{"formula": "Hf2Bi2As2S3", "sg": "C2/m", "xc": "ML-r²SCAN+rVV10", "bulk modulus −V(∂P/∂V) [GPa]": 36}
{"formula": "InSn4Te2", "sg": "R-3m", "xc": "ML-r2SCAN", "bulk modulus −V(∂P/∂V) [GPa]": 32}
{"formula": "Sr2Zn2GaPd", "sg": "Cm", "xc": "ML-r2SCAN", "bulk modulus −V(∂P/∂V) [GPa]": 43}
{"formula": "BaCaSN2", "sg": "I4mm", "xc": "ML-r2SCAN", "bulk modulus −V(∂P/∂V) [GPa]": 54}